Estimates from a network trained on simulations for known or invented materials.

amorphous Si66Zr20Y14 oxynitride with 27% N by ML-r2SCAN+rVV10 (remark: a learned potential made the glass) -> E$_{form}$ -2.65 eV per atom
amorphous Fe56Zr39C5 by ML-DFT (r2SCAN) (remark: a learned potential made the glass) -> E$_{form}$ 0.02 eV per atom
a-Zr$_{20.6}$La$_{9.1}$Ti$_{5.2}$O$_{65.2}$ by ML-r2SCAN+rVV10 (remark: a learned potential made the glass) -> E$_{form}$ -3.67 eV per atom
a-Nb$_{8.3}$W$_8$Al$_{7.6}$Hf$_{6.7}$O$_{69.4}$ by ML-r2SCAN+rVV10 (remark: a learned potential made the glass) -> E$_{form}$ -2.88 eV per atom
amorphous Si67Sr33 oxynitride with 37% N by ML-r2SCAN+rVV10 (remark: a learned potential made the glass) -> E$_{form}$ -2.40 eV per atom
a-Sn$_{20.4}$Ga$_{7.6}$Te$_{3.5}$Zr$_{3.1}$O$_{65.4}$ by ML-r2SCAN+rVV10 (remark: a learned potential made the glass) -> E$_{form}$ -1.93 eV per atom
amorphous Ge61Ba19Si11Zr9 oxynitride with 22% N by ML-r2SCAN+rVV10 (remark: a learned potential made the glass) -> E$_{form}$ -1.98 eV per atom
amorphous Ge23As17Te60 by ML-r2SCAN+rVV10 (remark: a learned potential made the glass) -> E$_{form}$ 0.08 eV per atom
a-Al$_{31}$La$_{7.6}$Zr$_{1.2}$O$_{60.2}$ by ML-r2SCAN+rVV10 (remark: a learned potential made the glass) -> E$_{form}$ -3.36 eV per atom
amorphous C54B28W18 oxynitride with 28% N by ML-r2SCAN+rVV10 (remark: a learned potential made the glass) -> E$_{form}$ -1.75 eV per atom
a-Pb$_{34.5}$Mg$_{5.7}$Ge$_{3.8}$La$_{3.3}$O$_{52.7}$ by ML-r2SCAN+rVV10 (remark: a learned potential made the glass) -> E$_{form}$ -1.64 eV per atom
a-Al$_{28.5}$Si$_7$Hf$_{5.8}$O$_{39.3}$N$_{19.4}$ by ML-r2SCAN+rVV10 (remark: a learned potential made the glass) -> E$_{form}$ -2.56 eV per atom
a-SiN:H (69 at.% Si, 12 at.% N and 19 at.% H, 2.097 g/cm3) by ML-r2SCAN+rVV10 (remark: a learned potential made the glass) -> E$_{form}$ 0.00 eV per atom
a-Zr$_{11.1}$Ti$_{10.1}$Nb$_{10.4}$O$_{68.4}$ by ML-r2SCAN+rVV10 (remark: a learned potential made the glass) -> E$_{form}$ -3.26 eV per atom
amorphous Zr49Hf40La11 oxide by ML-r2SCAN+rVV10 (remark: a learned potential made the glass) -> E$_{form}$ -3.71 eV per atom
a-Hf$_{21.3}$Y$_{10.4}$La$_7$O$_{46.6}$N$_{14.7}$ by ML-r2SCAN+rVV10 (remark: a learned potential made the glass) -> E$_{form}$ -3.26 eV per atom